Estimates from a network trained on simulations for possibly hypothetical materials (not first-principles results)

| compound | symmetry | system | method | remark | result |
|---|---|---|---|---|---|
| ScAgPd₂Al₂ | P3̄m1 | - | ML-r²SCAN | - | ΔHf -0.70 eV/atom |
| Cu₂HfTe₃ | C2/m | In-for-Cu substitution (In_Cu) | ML-r2SCAN with HSE06 band edges | further charges may be stable | donor level (1+/0) above Ev 0.33 eV |